orthorhombic W₃Ru₃Pt₂ (Pmmm) was studied in ML-DFT-r2SCAN, where its unscreened plasma frequency equals 5.06 eV.

Within ML-DFT-r2SCAN, orthorhombic Ta₁₂Nb₁₂Al₂In₃Sn₃ (Pmmm) is found to have an unscreened plasma frequency of 3.05 eV.

Within ML-DFT-r2SCAN, monoclinic La₃Ni₂Au₂ (C2/m) is found to have an unscreened plasma frequency of 3.12 eV.

Within ML-r²SCAN, from the Fermi surface, Ti4ZnPd2 (Cmcm) is found to have a mean plasma frequency of 2.78 eV.

Within ML-DFT-r2SCAN, tetragonal Sb₅ZnAu₂ (P4/mmm) is found to have an unscreened plasma frequency of 6.78 eV.

Within ML-DFT-r2SCAN, tetragonal MgSc₈In₆Cu (P4/mmm) is found to have an unscreened plasma frequency of 2.87 eV.

Sc2CoCu2Pd2Rh (P-62m) was studied in ML-DFT-r2SCAN, where its unscreened plasma frequency equals 2.98 eV.

cubic MoFeAs (F4̄3m) was studied in ML-DFT-r2SCAN, where its unscreened plasma frequency equals 3.10 eV.